## barium molybdenum fluoride BaMoF6 in P-1, (101) face, from the bulk band edges
ML-r2SCAN+U results
ionization potential: 6.84 eV

## α-Ga2O3(0001) with an ErSb overlayer
ML-r2SCAN with HSE06 band edges results
remark: this method failed a lab check; 4f levels left out
Schottky barrier Φn: 0.36 eV